At the ML-r2SCAN level, YNi2Si2 [P4/nmm] shows an ωp of 4.90 eV.

At the ML-r2SCAN level, Fe3ScC2 [R-3m] shows an ωp of 2.61 eV.

At the ML-r2SCAN level, Sc3MgN [Pm-3m] shows an ωp of 1.59 eV.

According to ML-r2SCAN, MgAgNi2 [I-4m2] has an ωp of 4.97 eV.

According to ML-r2SCAN+rVV10, Ba3V2O7 [I4/mmm] has an ωp of 1.78 eV.

According to ML-r2SCAN, Pd4Pt3As2 [P-1] has an ωp of 3.62 eV.

According to ML-r2SCAN, Ta3NiC [I4/mmm] has an ωp of 3.34 eV.

At the ML-r2SCAN level, Ba2Ag [Pnma] shows an ωp of 1.92 eV.

According to ML-r2SCAN, Sc2Zn2Fe2Ni3Ru [P4/mmm] has an ωp of 3.08 eV.

At the ML-r2SCAN level, MoIrOs [I-42m] shows an ωp of 5.93 eV.

According to ML-r2SCAN, Hf3ZrNb8 [R3m] has an ωp of 4.20 eV.

At the ML-r2SCAN level, Ta2Fe12Mo2P9 [P4/mmm] shows an ωp of 1.79 eV.

According to ML-r2SCAN, HfZrSnN [P-6m2] has an ωp of 5.30 eV.

According to ML-r2SCAN, FeRhIr3B3 [Pmmm] has an ωp of 4.14 eV.

According to ML-r2SCAN, Sr2TbAu2 [Pn-3] has an ωp of 2.04 eV.

At the ML-r2SCAN level, Na3MgAs [Pbca] shows an ωp of 2.06 eV.

At the ML-r2SCAN level, ZnCuSn [P-62m] shows an ωp of 6.78 eV.

According to ML-r2SCAN+rVV10, Sc2Ag3Sb3 [P4mm] has an ωp of 3.17 eV.

According to ML-r2SCAN, FeZn5Cu4 [P4/mmm] has an ωp of 6.93 eV.

According to ML-r2SCAN, SrAlInGaPd [Imm2] has an ωp of 5.07 eV.

According to ML-r2SCAN, YHgSn [P63mc] has an ωp of 2.31 eV.

At the ML-r2SCAN level, Cr3Sn5Mo6Pd10 [Amm2] shows an ωp of 2.18 eV.

According to ML-r2SCAN, Ca2Mg3Al [R-3m] has an ωp of 4.99 eV.

According to ML-r2SCAN, from the Fermi surface, Sc5Rh4Si10 [P4/mbm] has a directionally averaged Drude plasma energy of 2.84 eV.

At the ML-r2SCAN level, Ir2PdGe2 [Pm] shows an ωp of 4.02 eV.

At the ML-r2SCAN level, ScZrPt6 [P4/mmm] shows an ωp of 3.78 eV.

According to ML-r2SCAN, NiCo2Te4 [Fd-3m] has an ωp of 2.69 eV.

According to ML-r2SCAN, Sc4TaIn5IrPdRh3 [Pmmm] has an ωp of 3.15 eV.

According to ML-r2SCAN+rVV10, La3PSe2 [C2/m] has an ωp of 4.03 eV.

According to ML-r2SCAN, Hf2TiMn6Pd18Pt9 [P-3] has an ωp of 2.94 eV.

According to ML-r2SCAN, TiPt6B4 [P2/m] has an ωp of 4.09 eV.

According to ML-r2SCAN, Ni2Al9 [P21/c] has an ωp of 4.39 eV.